A machine-learned model estimated all of the following values to approximate the stated functional; they are not calculations or measurements. Some random noise has been added.

If estimated HSE06 is used for a substitutional cobalt impurity neighboring a boron interstitial (Co_Si–B_i) in diamond cubic Si (Fd-3m), the resulting association energy (neutral defects, isolated defects minus complex) is 2.86 eV.
In this work, the interstitial detachment energy (cost of moving the added interstitial far from the cluster, all species neutral) for Nb at an interstitial site attached to a single As4V defect in diamond cubic Si (Fd-3m, No. 227) at the estimated HSE06 level is 1.1 eV.
Note on the VSi2/Ge(001) interface with an extra Au atom between lattice sites (remark: an idealized interface): segregation energy per dopant atom with estimated r2SCAN is -3.0 eV.
We report the estimated HSE06 pairing energy for neutral pair from neutral constituents (> 0 is attractive) for a defect pair of nitrogen incorporated on the phosphorus sublattice and palladium incorporated on the indium sublattice (N_P–Pd_In) in ZB InP as 0.0 eV.
The estimated HSE06 value of the interstitial-to-cluster binding energy for α-Ge containing one Co atom in an interstitial position attached to the vacancy-dopant cluster Mg3V (remark: all defects neutral) is 2.5 eV.
Here the complex binding energy (neutral pair from neutral constituents, energy released on pairing) for Ba on Si's site next to Ba on Si's site in diamond cubic Si (Fd-3m) is given by estimated HSE06 as about 2.5 eV.
Estimated HSE06 predicts the association energy for neutral pair from neutral constituents (> 0 is attractive) for Cl on Ge's site next to interstitial Ag in diamond-cubic Ge (Fd-3m) to be about 2.1 eV.
Within estimated r2SCAN, the segregation energy (best interface site versus semiconductor bulk, negative values favour pile-up) for interstitial Li at the interface of Si(001) with an overlayer of Sc (hcp) (remark: an idealized interface) comes to about -1.0 eV.
Modelling Cr(110) deposited over H impurities at 3.2e14 cm⁻² on NbB(111) (remark: this method has passed no lab check, and failed one on pairs that react) with estimated r²SCAN+rVV10, one finds that the relaxed work of adhesion is about 3.87 J m⁻².
The estimated HSE06 data give the pair binding energy (energy cost of separating the pair) for neutral defects for the B-Se pair (B$_{\mathrm{i}}$–Se$_{\mathrm{As}}$) in CuAu-I ordered In$_{0.5}$Ga$_{0.5}$As (modeled as an ordered alloy) as about 0.1 eV.
The estimated r2SCAN value of the relaxed work of separation (impurity left on the energetically preferred surface) for the Ta(110)/Pd2Si(10-11) junction incorporating Cl at 11.7 atoms per nm² (remark: not checked against measurements) is 0.2 J m⁻².
Within estimated HSE06, the complex binding energy (neutral defects, positive means attraction) for a defect pair of a substitutional In impurity and Fe in an interstitial position in diamond-cubic germanium (Fd3̄m) comes to about 0.9 eV.
